Neural-network predictions for materials that may not exist (not first-principles results).

We ran ML-r2SCAN+rVV10 on non-crystalline TaAlBON (21.1 at.% Ta, 11 at.% Al, 5.7 at.% B, 31.1 at.% O and 31.1 at.% N) (remark: a learned potential made the glass) and found that its formation energy is -2.07 eV/atom.
When non-crystalline Ni-H (12 at.% H, balance Ni, density 2.258 g/cm³) is calculated with ML-r2SCAN+rVV10 (remark: a learned potential made the glass), the formation energy is 0.23 eV/atom.
We ran ML-r2SCAN+rVV10 on non-crystalline barium boron titanium oxide (B/(Ba+B+Ti) = 0.23, Ti/(Ba+B+Ti) = 0.13) (remark: a learned potential made the glass) and found that its formation energy is -3.09 eV/atom.
We ran ML-r2SCAN+rVV10 on non-crystalline tantalum bismuth niobium oxide (Bi/(Ta+Bi+Nb) = 0.23, Nb/(Ta+Bi+Nb) = 0.12) (remark: a learned potential made the glass) and found that its formation energy is -2.73 eV/atom.
When amorphous Mg62B38 oxynitride with 29% N is calculated with ML-r2SCAN+rVV10 (remark: a learned potential made the glass), the formation energy is -2.27 eV/atom.
When non-crystalline Ge-Se-As-Sb (26 at.% Se, 11 at.% As and 8 at.% Sb, balance Ge) is calculated with ML-r2SCAN+rVV10 (remark: a learned potential made the glass), the formation energy is 0.02 eV/atom.
We ran ML-r2SCAN+rVV10 on non-crystalline IGTO (Sn:Ga:In = 65:25:10) (remark: a learned potential made the glass) and found that its formation energy is -1.80 eV/atom.
We ran ML-r2SCAN+rVV10 on non-crystalline yttrium hafnium niobium oxide (Hf/(Y+Hf+Nb) = 0.3, Nb/(Y+Hf+Nb) = 0.27) (remark: a learned potential made the glass) and found that its formation energy is -3.56 eV/atom.
When non-crystalline zinc silicon oxide (Si/(Zn+Si) = 0.32) is calculated with ML-r2SCAN+rVV10 (remark: a learned potential made the glass), the formation energy is -2.15 eV/atom.
We ran ML-r2SCAN+rVV10 on non-crystalline SiB9.333N6.333 (density 2.116 g/cm³) (remark: a learned potential made the glass) and found that its formation energy is -0.60 eV/atom.
We ran ML-r2SCAN+rVV10 on non-crystalline SiCaON (38.4 at.% Si, 3.3 at.% Ca, 14.6 at.% O and 43.7 at.% N) (remark: a learned potential made the glass) and found that its formation energy is -1.52 eV/atom.
We ran ML-r2SCAN+rVV10 on non-crystalline indium titanium hafnium tellurium oxide (Ti/(In+Ti+Hf+Te) = 0.11, Hf/(In+Ti+Hf+Te) = 0.1, Te/(In+Ti+Hf+Te) = 0.06) (remark: a learned potential made the glass) and found that its formation energy is -2.19 eV/atom.
We ran ML-r2SCAN+rVV10 on non-crystalline Sb-S-As-Hf (24 at.% S, 23 at.% As and 10 at.% Hf, balance Sb) (remark: a learned potential made the glass) and found that its formation energy is -0.25 eV/atom.
We ran ML-r2SCAN+rVV10 on non-crystalline silicon titanium lutetium oxide (Ti/(Si+Ti+Lu) = 0.36, Lu/(Si+Ti+Lu) = 0.27) (remark: a learned potential made the glass) and found that its formation energy is -3.30 eV/atom.
We ran ML-r2SCAN+rVV10 on non-crystalline tantalum hafnium silicon oxide (Hf/(Ta+Hf+Si) = 0.33, Si/(Ta+Hf+Si) = 0.2) (remark: a learned potential made the glass) and found that its formation energy is -3.21 eV/atom.
When amorphous Cu69Au26P5 is calculated with ML-r²SCAN (remark: a learned potential made the glass), the formation energy is 0.02 eV/atom.
We ran ML-r2SCAN+rVV10 on non-crystalline Te-Ba-Se-Sb (36 at.% Ba, 20 at.% Se and 4 at.% Sb, balance Te) (remark: a learned potential made the glass) and found that its formation energy is -1.14 eV/atom.
We ran ML-r²SCAN on a-Fe-W-Co-B (10 at.% W, 9 at.% Co and 9 at.% B, balance Fe) (remark: a learned potential made the glass) and found that its formation energy is 0.16 eV/atom.
We ran ML-r²SCAN on amorphous Ni51Co25Zr24 (remark: a learned potential made the glass) and found that its formation energy is -0.19 eV/atom.
When non-crystalline Te-Ga-Si (25 at.% Ga and 14 at.% Si, balance Te) is calculated with ML-r2SCAN+rVV10 (remark: a learned potential made the glass), the formation energy is -0.16 eV/atom.
When amorphous Nb88Al12 oxide is calculated with ML-r2SCAN+rVV10 (remark: a learned potential made the glass), the formation energy is -2.87 eV/atom.
We ran ML-r2SCAN+rVV10 on non-crystalline Si0.639N0.361:H (39 at.% H, density 2.221 g/cm³) (remark: a learned potential made the glass) and found that its formation energy is -0.33 eV/atom.
When non-crystalline aluminum niobium hafnium titanium oxide (Nb/(Al+Nb+Hf+Ti) = 0.23, Hf/(Al+Nb+Hf+Ti) = 0.19, Ti/(Al+Nb+Hf+Ti) = 0.18) is calculated with ML-r2SCAN+rVV10 (remark: a learned potential made the glass), the formation energy is -3.24 eV/atom.
We ran ML-r2SCAN+rVV10 on non-crystalline In-Al-B-O (cation ratio In:Al:B = 75:18:7) (remark: a learned potential made the glass) and found that its formation energy is -2.08 eV/atom.